Output of a DFT surrogate for known or invented materials:

ML-r²SCAN+rVV10 run on CuIn₂O₄ (space group Pnma, #62) finished: predicted bandgap energy = 0.92 eV
ML-r²SCAN+rVV10 with HSE06 band edges run on Rh (001) on YAlO₃ (100) finished: Schottky barrier Φn = 3.70 eV
ML-HSE06 run on GaTe (space group P6₃/mmc, #194), Cl-for-Te substitution (remark: further charges may be stable) finished: ε(-/0) − Ev = 0.55 eV
ML-r²SCAN with HSE06's shift run on non-crystalline hafnium titanium oxide (Hf₀.₆₆Ti₀.₃₄O₂) (remark: a learned potential made the glass; this method failed a lab check) finished: predicted Eg (Tauc) = 4.27 eV
ML-r²SCAN run on non-crystalline SiMgON (33.1 at.% Si, 10.5 at.% Mg, 15.8 at.% O and 40.6 at.% N) (remark: a learned potential made the glass) finished: zero-frequency dielectric constant = 8.8
ML-r²SCAN+rVV10 run on non-crystalline zirconium germanium oxide (Zr₀.₆₂Ge₀.₃₈O₂) (remark: a learned potential made the glass) finished: Young modulus = 109 GPa
ML-r²SCAN with HSE06 band edges run on YZn₁₂/Ga₂AsP (001) (remark: this method failed a lab check) finished: Schottky barrier Φn = 0.90 eV
ML-r²SCAN run on non-crystalline silicon titanium strontium oxide (Ti/(Si+Ti+Sr) = 0.13, Sr/(Si+Ti+Sr) = 0.07) (remark: a learned potential made the glass) finished: zero-frequency dielectric constant = 5.42
ML-r²SCAN run on Cr₃GeN (space group P-42₁m, #113) finished: predicted bandgap energy = 0.00 eV
an ML model of a dielectric-dependent hybrid + spin-orbit coupling run on KTaₓNb₁₋ₓO₃ (x = 0.25)/LaₓBi₁₋ₓLuO₃ (x = 0.5) heterojunction on PrScO₃(001) (remark: this method failed a lab check) finished: valence band step from La₀.₅Bi₀.₅LuO₃ to KTa₀.₂₅Nb₀.₇₅O₃ = -0.92 eV
ML-r²SCAN+rVV10 run on P63/mmc Dy(10-10) on P4/nmm CaHI(001) (remark: this method failed a lab check) finished: W_sep = 0.38 J m-2
ML-r²SCAN run on a-Fe–Ti–B (57 at.% Fe, 8 at.% Ti and 35 at.% B) (remark: a learned potential made the glass; the modulus is about 15% above a fully relaxed glass's) finished: Young modulus = 210 GPa